Machine-learning estimates, not calculations

cubic Ni3Ge (111)/half-Heusler YNiSb (110) was studied in estimated r2SCAN+rVV10 (remark: this method failed a lab check: work of separation), where its interface separation energy equals 2.68 J m⁻².